# Values estimated by a neural network for possibly hypothetical materials (not simulated directly)

With an ML model of a dielectric-dependent hybrid with spin–orbit coupling, we obtain for the β-(Al<sub>x</sub>In<sub>1−x</sub>)<sub>2</sub>O<sub>3</sub> (x = 0.75)–β-AlGaO<sub>3</sub> heterointerface, (−201) orientation, at the in-plane lattice constant of β-Al<sub>1.25</sub>In<sub>0.5</sub>Ga<sub>0.25</sub>O<sub>3</sub> (remark: this method failed a lab check) a hole barrier from β-Al<sub>1.5</sub>In<sub>0.5</sub>O<sub>3</sub> into β-AlGaO<sub>3</sub> of 0.06 eV. With an ML model of a dielectric-dependent hybrid with spin–orbit coupling, we obtain for β-Al0.75Ga1.25O3/β-Al1.5In0.5O3 on β-Ga2O3(001) (remark: this method failed a lab check) a hole barrier from β-Al<sub>0.75</sub>Ga<sub>1.25</sub>O<sub>3</sub> into β-Al<sub>1.5</sub>In<sub>0.5</sub>O<sub>3</sub> of 0.21 eV. Calculations on the PbZrO<sub>3</sub>–K<sub>x</sub>Ag<sub>1−x</sub>TaO<sub>3</sub> (x = 0.5) heterointerface, (001) orientation, at the in-plane lattice constant of BaZr<sub>0.5</sub>Sn<sub>0.5</sub>O<sub>3</sub> with an ML model of a dielectric-dependent hybrid with spin–orbit coupling (remark: this method failed a lab check) yield a hole barrier from PbZrO<sub>3</sub> into K<sub>0.5</sub>Ag<sub>0.5</sub>TaO<sub>3</sub> of 0.45 eV. Calculations on LaIn0.5Y0.5O3/Ba0.5Sr0.5ZrO3 on SrHfO3(001) with an ML model of a dielectric-dependent hybrid with spin–orbit coupling (remark: this method failed a lab check) yield a hole barrier from LaIn<sub>0.5</sub>Y<sub>0.5</sub>O<sub>3</sub> into Ba<sub>0.5</sub>Sr<sub>0.5</sub>ZrO<sub>3</sub> of 0.46 eV. With an ML model of a dielectric-dependent hybrid with spin–orbit coupling, we obtain for the β-(Al<sub>x</sub>Ga<sub>1−x</sub>)<sub>2</sub>O<sub>3</sub> (x = 0.625)–β-(Al<sub>x</sub>Ga<sub>1−x</sub>)<sub>2</sub>O<sub>3</sub> (x = 0.25) heterointerface, (010) orientation, at the in-plane lattice constant of β-Al<sub>0.75</sub>Ga<sub>1.25</sub>O<sub>3</sub> (remark: this method failed a lab check) a hole barrier from β-Al<sub>1.25</sub>Ga<sub>0.75</sub>O<sub>3</sub> into β-Al<sub>0.5</sub>Ga<sub>1.5</sub>O<sub>3</sub> of -0.14 eV. With an ML model of a dielectric-dependent hybrid with spin–orbit coupling, we obtain for K0.5Na0.5Nb0.5Sb0.5O3/KTaO3 on BiAl0.25Sc0.75O3(001) (remark: this method failed a lab check) a hole barrier from K<sub>0.5</sub>Na<sub>0.5</sub>Nb<sub>0.5</sub>Sb<sub>0.5</sub>O<sub>3</sub> into KTaO<sub>3</sub> of -0.22 eV. Calculations on the SrZr<sub>x</sub>Sn<sub>1−x</sub>O<sub>3</sub> (x = 0.25)–LaAl<sub>x</sub>Sc<sub>1−x</sub>O<sub>3</sub> (x = 0.5) heterointerface, (001) orientation, at the in-plane lattice constant of PrScO<sub>3</sub> with an ML model of a dielectric-dependent hybrid with spin–orbit coupling (remark: this method failed a lab check) yield a hole barrier from SrZr<sub>0.25</sub>Sn<sub>0.75</sub>O<sub>3</sub> into LaAl<sub>0.5</sub>Sc<sub>0.5</sub>O<sub>3</sub> of -0.61 eV. Calculations on KTa0.5Sb0.5O3/BaSnO3 on Ba0.5Sr0.5HfO3(001) with an ML model of a dielectric-dependent hybrid with spin–orbit coupling (remark: this method failed a lab check) yield a hole barrier from KTa<sub>0.5</sub>Sb<sub>0.5</sub>O<sub>3</sub> into BaSnO<sub>3</sub> of 0.17 eV. With an ML model of a dielectric-dependent hybrid with spin–orbit coupling, we obtain for the La<sub>0.5</sub>Y<sub>0.5</sub>Al<sub>0.25</sub>Sc<sub>0.75</sub>O<sub>3</sub>–PbTiO<sub>3</sub> heterointerface, (001) orientation, at the in-plane lattice constant of BaZrO<sub>3</sub> (remark: this method failed a lab check) a hole barrier from La<sub>0.5</sub>Y<sub>0.5</sub>Al<sub>0.25</sub>Sc<sub>0.75</sub>O<sub>3</sub> into PbTiO<sub>3</sub> of -0.95 eV. Calculations on the PbSnO<sub>3</sub>–BaZrO<sub>3</sub> heterointerface, (001) orientation, at the in-plane lattice constant of LaScO<sub>3</sub> with an ML model of a dielectric-dependent hybrid with spin–orbit coupling (remark: this method failed a lab check) yield a hole barrier from PbSnO<sub>3</sub> into BaZrO<sub>3</sub> of 0.84 eV. Calculations on the KTaO<sub>3</sub>–NaSbO<sub>3</sub> heterointerface, (001) orientation, at the in-plane lattice constant of KTaO<sub>3</sub> with an ML model of a dielectric-dependent hybrid with spin–orbit coupling (remark: this method failed a lab check) yield a hole barrier from KTaO<sub>3</sub> into NaSbO<sub>3</sub> of 0.35 eV. Calculations on Ca0.5Pb0.5Zr0.25Ti0.75O3/BaSnO3 on LaScO3(001) with an ML model of a dielectric-dependent hybrid with spin–orbit coupling (remark: this method failed a lab check) yield a hole barrier from Ca<sub>0.5</sub>Pb<sub>0.5</sub>Zr<sub>0.25</sub>Ti<sub>0.75</sub>O<sub>3</sub> into BaSnO<sub>3</sub> of 1.73 eV. Calculations on the β-Al<sub>x</sub>In<sub>1−x</sub>GaO<sub>3</sub> (x = 0.75)–β-(Al<sub>x</sub>Ga<sub>1−x</sub>)<sub>2</sub>O<sub>3</sub> (x = 0.25) heterointerface, (−201) orientation, at the in-plane lattice constant of β-Al<sub>1.25</sub>In<sub>0.25</sub>Ga<sub>0.5</sub>O<sub>3</sub> with an ML model of a dielectric-dependent hybrid with spin–orbit coupling (remark: this method failed a lab check) yield a hole barrier from β-Al<sub>0.75</sub>In<sub>0.25</sub>GaO<sub>3</sub> into β-Al<sub>0.5</sub>Ga<sub>1.5</sub>O<sub>3</sub> of 0.11 eV. Calculations on the BaSn<sub>x</sub>Ti<sub>1−x</sub>O<sub>3</sub> (x = 0.25)–CaHf<sub>x</sub>Ti<sub>1−x</sub>O<sub>3</sub> (x = 0.75) heterointerface, (001) orientation, at the in-plane lattice constant of BaSn<sub>0.25</sub>Ti<sub>0.75</sub>O<sub>3</sub> with an ML model of a dielectric-dependent hybrid with spin–orbit coupling (remark: this method failed a lab check) yield a hole barrier from BaSn<sub>0.25</sub>Ti<sub>0.75</sub>O<sub>3</sub> into CaHf<sub>0.75</sub>Ti<sub>0.25</sub>O<sub>3</sub> of 0.28 eV. Calculations on β-Al1.5Ga0.5O3/β-Al1.5In0.5O3 on β-Al0.5In0.25Ga1.25O3(010) with an ML model of a dielectric-dependent hybrid with spin–orbit coupling (remark: this method failed a lab check) yield a hole barrier from β-Al<sub>1.5</sub>Ga<sub>0.5</sub>O<sub>3</sub> into β-Al<sub>1.5</sub>In<sub>0.5</sub>O<sub>3</sub> of 0.11 eV. With an ML model of a dielectric-dependent hybrid with spin–orbit coupling, we obtain for the LaAlO<sub>3</sub>–KTa<sub>x</sub>Nb<sub>1−x</sub>O<sub>3</sub> (x = 0.25) heterointerface, (001) orientation, at the in-plane lattice constant of SrTiO<sub>3</sub> (remark: this method failed a lab check) a hole barrier from LaAlO<sub>3</sub> into KTa<sub>0.25</sub>Nb<sub>0.75</sub>O<sub>3</sub> of 0.06 eV. With an ML model of a dielectric-dependent hybrid with spin–orbit coupling, we obtain for β-AlIn0.25Ga0.75O3/β-AlGaO3 on β-Al0.75Ga1.25O3(010) (remark: this method failed a lab check) a hole barrier from β-AlIn<sub>0.25</sub>Ga<sub>0.75</sub>O<sub>3</sub> into β-AlGaO<sub>3</sub> of -0.06 eV. With an ML model of a dielectric-dependent hybrid with spin–orbit coupling, we obtain for the β-Al<sub>x</sub>In<sub>1−x</sub>GaO<sub>3</sub> (x = 0.75)–β-Al<sub>0.5</sub>In<sub>0.25</sub>Lu<sub>1.25</sub>O<sub>3</sub> heterointerface, (001) orientation, at the in-plane lattice constant of β-Al<sub>1.25</sub>In<sub>0.25</sub>Ga<sub>0.5</sub>O<sub>3</sub> (remark: this method failed a lab check) a hole barrier from β-Al<sub>0.75</sub>In<sub>0.25</sub>GaO<sub>3</sub> into β-Al<sub>0.5</sub>In<sub>0.25</sub>Lu<sub>1.25</sub>O<sub>3</sub> of -0.60 eV. Calculations on the β-Ga<sub>2</sub>O<sub>3</sub>–β-(Al<sub>x</sub>Ga<sub>1−x</sub>)<sub>2</sub>O<sub>3</sub> (x = 0.75) heterointerface, (001) orientation, at the in-plane lattice constant of β-Ga<sub>2</sub>O<sub>3</sub> with an ML model of a dielectric-dependent hybrid with spin–orbit coupling (remark: this method failed a lab check) yield a hole barrier from β-Ga<sub>2</sub>O<sub>3</sub> into β-Al<sub>1.5</sub>Ga<sub>0.5</sub>O<sub>3</sub> of 0.28 eV. With an ML model of a dielectric-dependent hybrid with spin–orbit coupling, we obtain for the SrTiO<sub>3</sub>–YScO<sub>3</sub> heterointerface, (001) orientation, at the in-plane lattice constant of AgTa<sub>0.75</sub>Nb<sub>0.25</sub>O<sub>3</sub> (remark: this method failed a lab check) a hole barrier from SrTiO<sub>3</sub> into YScO<sub>3</sub> of 0.31 eV. Calculations on the β-AlIn<sub>x</sub>Ga<sub>1−x</sub>O<sub>3</sub> (x = 0.25)–β-AlGaO<sub>3</sub> heterointerface, (001) orientation, at the in-plane lattice constant of β-Al<sub>0.5</sub>Ga<sub>1.5</sub>O<sub>3</sub> with an ML model of a dielectric-dependent hybrid with spin–orbit coupling (remark: this method failed a lab check) yield a hole barrier from β-AlIn<sub>0.25</sub>Ga<sub>0.75</sub>O<sub>3</sub> into β-AlGaO<sub>3</sub> of 0.01 eV. With an ML model of a dielectric-dependent hybrid with spin–orbit coupling, we obtain for the KTa<sub>x</sub>Nb<sub>1−x</sub>O<sub>3</sub> (x = 0.5)–Ba<sub>x</sub>Sr<sub>1−x</sub>TiO<sub>3</sub> (x = 0.5) heterointerface, (001) orientation, at the in-plane lattice constant of LaInO<sub>3</sub> (remark: this method failed a lab check) a hole barrier from KTa<sub>0.5</sub>Nb<sub>0.5</sub>O<sub>3</sub> into Ba<sub>0.5</sub>Sr<sub>0.5</sub>TiO<sub>3</sub> of -0.17 eV. With an ML model of a dielectric-dependent hybrid with spin–orbit coupling, we obtain for PbZr0.25Ti0.75O3/KNbO3 on PbTiO3(001) (remark: this method failed a lab check) a hole barrier from PbZr<sub>0.25</sub>Ti<sub>0.75</sub>O<sub>3</sub> into KNbO<sub>3</sub> of 0.95 eV. Calculations on the LaScO<sub>3</sub>–BaGeO<sub>3</sub> heterointerface, (001) orientation, at the in-plane lattice constant of BiScO<sub>3</sub> with an ML model of a dielectric-dependent hybrid with spin–orbit coupling (remark: this method failed a lab check) yield a hole barrier from LaScO<sub>3</sub> into BaGeO<sub>3</sub> of -0.08 eV. With an ML model of a dielectric-dependent hybrid with spin–orbit coupling, we obtain for the β-Al<sub>0.25</sub>In<sub>0.25</sub>Ga<sub>1.5</sub>O<sub>3</sub>–β-AlGaO<sub>3</sub> heterointerface, (001) orientation, at the in-plane lattice constant of β-AlGaO<sub>3</sub> (remark: this method failed a lab check) a hole barrier from β-Al<sub>0.25</sub>In<sub>0.25</sub>Ga<sub>1.5</sub>O<sub>3</sub> into β-AlGaO<sub>3</sub> of 0.19 eV. With an ML model of a dielectric-dependent hybrid with spin–orbit coupling, we obtain for the Sr<sub>x</sub>Ca<sub>1−x</sub>HfO<sub>3</sub> (x = 0.5)–AgTaO<sub>3</sub> heterointerface, (001) orientation, at the in-plane lattice constant of PrScO<sub>3</sub> (remark: this method failed a lab check) a hole barrier from Sr<sub>0.5</sub>Ca<sub>0.5</sub>HfO<sub>3</sub> into AgTaO<sub>3</sub> of -1.05 eV. Calculations on the K<sub>x</sub>Ag<sub>1−x</sub>TaO<sub>3</sub> (x = 0.5)–YAl<sub>x</sub>Lu<sub>1−x</sub>O<sub>3</sub> (x = 0.5) heterointerface, (001) orientation, at the in-plane lattice constant of PbSn<sub>0.5</sub>Ti<sub>0.5</sub>O<sub>3</sub> with an ML model of a dielectric-dependent hybrid with spin–orbit coupling (remark: this method failed a lab check) yield a hole barrier from K<sub>0.5</sub>Ag<sub>0.5</sub>TaO<sub>3</sub> into YAl<sub>0.5</sub>Lu<sub>0.5</sub>O<sub>3</sub> of 0.05 eV. With an ML model of a dielectric-dependent hybrid with spin–orbit coupling, we obtain for the β-Al<sub>0.75</sub>In<sub>0.5</sub>Ga<sub>0.75</sub>O<sub>3</sub>–β-Al<sub>1.5</sub>In<sub>0.25</sub>Ga<sub>0.25</sub>O<sub>3</sub> heterointerface, (−201) orientation, at the in-plane lattice constant of β-Al<sub>0.75</sub>Ga<sub>1.25</sub>O<sub>3</sub> (remark: this method failed a lab check) a hole barrier from β-Al<sub>0.75</sub>In<sub>0.5</sub>Ga<sub>0.75</sub>O<sub>3</sub> into β-Al<sub>1.5</sub>In<sub>0.25</sub>Ga<sub>0.25</sub>O<sub>3</sub> of 0.52 eV. With an ML model of a dielectric-dependent hybrid with spin–orbit coupling, we obtain for the AgTaO<sub>3</sub>–CaZrO<sub>3</sub> heterointerface, (001) orientation, at the in-plane lattice constant of BaSnO<sub>3</sub> (remark: this method failed a lab check) a hole barrier from AgTaO<sub>3</sub> into CaZrO<sub>3</sub> of 0.95 eV. Calculations on the LaSc<sub>x</sub>In<sub>1−x</sub>O<sub>3</sub> (x = 0.75)–SrZrO<sub>3</sub> heterointerface, (001) orientation, at the in-plane lattice constant of SrZr<sub>0.25</sub>Hf<sub>0.75</sub>O<sub>3</sub> with an ML model of a dielectric-dependent hybrid with spin–orbit coupling (remark: this method failed a lab check) yield a hole barrier from LaSc<sub>0.75</sub>In<sub>0.25</sub>O<sub>3</sub> into SrZrO<sub>3</sub> of 0.53 eV. Calculations on the β-(Al<sub>x</sub>Ga<sub>1−x</sub>)<sub>2</sub>O<sub>3</sub> (x = 0.625)–β-(Al<sub>x</sub>Ga<sub>1−x</sub>)<sub>2</sub>O<sub>3</sub> (x = 0.375) heterointerface, (−201) orientation, at the in-plane lattice constant of β-AlGaO<sub>3</sub> with an ML model of a dielectric-dependent hybrid with spin–orbit coupling (remark: this method failed a lab check) yield a hole barrier from β-Al<sub>1.25</sub>Ga<sub>0.75</sub>O<sub>3</sub> into β-Al<sub>0.75</sub>Ga<sub>1.25</sub>O<sub>3</sub> of -0.18 eV. With an ML model of a dielectric-dependent hybrid with spin–orbit coupling, we obtain for β-Al1.5Ga0.5O3/β-AlGaO3 on β-In0.25Ga1.75O3(001) (remark: this method failed a lab check) a hole barrier from β-Al<sub>1.5</sub>Ga<sub>0.5</sub>O<sub>3</sub> into β-AlGaO<sub>3</sub> of -0.16 eV.